Estimated by a model fitted to DFT

Within surrogate r2SCAN+rVV10, the NaCl-type PaAs(100)/tetragonal Ba<sub>2</sub>Nb<sub>5</sub>O<sub>9</sub>(001) interface is found to have a work of separation of 1.82 J/m².
Within surrogate r2SCAN+rVV10, the monoclinic BiSe<sub>2</sub>(100)/tetragonal Ba<sub>2</sub>ZnN<sub>2</sub>(001) interface is found to have a work of separation of 1.06 J/m².
Within surrogate r2SCAN+rVV10, the tetragonal NbAs(001)/cubic NbO(100) interface is found to have a work of separation of 4.03 J/m².
Within surrogate r2SCAN+rVV10, the tetragonal Dy<sub>2</sub>O<sub>2</sub>Te(101)/hexagonal ZnS(10-10) interface is found to have a work of separation of 0.91 J/m².
the tetragonal Nb<sub>4</sub>N<sub>5</sub>(100)/monoclinic BiSe<sub>2</sub>(10-1) interface was studied in surrogate r2SCAN+rVV10 (remark: this method failed a lab check: work of separation), where its work of separation equals 1.35 J/m².
the trigonal MgO<sub>2</sub>H<sub>2</sub>(0001)/α-GaF<sub>3</sub>(01-12) interface was studied in surrogate r2SCAN+rVV10, where its work of separation equals 0.44 J/m².
Within surrogate r2SCAN+rVV10, Cmcm YGe(010) on P63/mmc Pt2B(0001) is found to have a work of separation of 3.19 J/m².
I-42d ZnGeAs2(101) on R-3m AgScO2(0001) was studied in surrogate r2SCAN+rVV10, where its work of separation equals 1.9 J/m².